# Predictions of a model fitted to DFT for materials that may not exist

We ran ML-r2SCAN meta-GGA on YB₂ on GaP(100) and found that its specific interface energy γ_i is 0.26 J/m^2.
We ran ML-r2SCAN meta-GGA on TiC on Si(100), with segregated O and found that its specific interface energy γ_i is 0.11 J/m^2.
We ran ML-r2SCAN meta-GGA on Pd₂Si on InAlAs₂(110) and found that its specific interface energy γ_i is 0.86 J/m^2.
When Rh₂Sb on Ge(100) is calculated with ML-r2SCAN meta-GGA, the specific interface energy γ_i is 0.15 J/m^2.
When Rh2P on F-terminated diamond(111) is calculated with ML-r2SCAN meta-GGA, the specific interface energy γ_i is -4.12 J/m^2.
When La₄Sb₃ on Si(110) is calculated with ML-r2SCAN meta-GGA, the specific interface energy γ_i is 0.46 J/m^2.
When Ni2Ga3 on diamond(001) is calculated with ML-r2SCAN meta-GGA, the specific interface energy γ_i is 4.26 J/m^2.
We ran ML-r2SCAN meta-GGA on Ta5Si3 on AlP(001) and found that its specific interface energy γ_i is 1.54 J/m^2.
We ran ML-r2SCAN meta-GGA on Hf₂Ni on BAs(001) and found that its specific interface energy γ_i is 0.26 J/m^2.
We ran ML-r2SCAN meta-GGA on TaNi₂ on AlSb(001) and found that its specific interface energy γ_i is 0.78 J/m^2.
When LaRu2 on BeTe(001) is calculated with ML-r2SCAN meta-GGA, the specific interface energy γ_i is -1.05 J/m^2.
We ran ML-r2SCAN meta-GGA on GdB₆ on 6H-SiC(0001) and found that its specific interface energy γ_i is 2.25 J/m^2.